# Properties predicted by machine learning for known or invented materials

compound, space group, theory, result
MgSc3GeN5, Pm, ML-r²SCAN, estimated electronic band gap 0.62 eV
(103) Sc14TiNb surface, P4/mmm, ML-r²SCAN, workfunction 3.39 eV
MgAl5Ni, I4/mmm, ML-r²SCAN, electrical resistivity at 300 K 9.8 uOhm cm
V4Mo9N14, P63/m, ML-r²SCAN, estimated electronic band gap 0.00 eV